Estimates, from a fitted model

Each compound, then its ML-estimated band gap [eV]
CsSc3Zn2O7 = 4.62
Ba0.3Sr0.7Mg2N2 = 2.61
K3BaCr6SbS14 = 1.15
SiO1.5S0.5 = 6.50
ZrSe1.01S0.99 = 1.38
Mn0.96Cd0.04Te = 1.68
KGeP = 1.27
Cs1.84Rb0.16SnP2Se6 = 2.06
KScTe2O6 = 4.06
Ca2Ti4O9F2 = 3.27
Sr3Sn3C2S13 = 2.65
Ni0.02Mg0.98Se = 4.18
BaMnH9 = 2.61
Cs3Fe3SnS6O26 = 2.58
CuInSe1.98S0.02 = 0.99
DyNb2BiO8 = 3.47
In0.65Ga0.35Sb = 0.29
CsDyMgCl6 = 6.69
BaCu2Ge0.5Sn0.5Se4 = 1.63
CsZr0.31W1.69O6 = 3.45
PrNbO4 = 4.52
Ca0.7La0.8Ti0.2Fe0.3O3 = 2.26
Zn3Bi2(SCl4)2 = 3.11
SrGeS3 = 3.04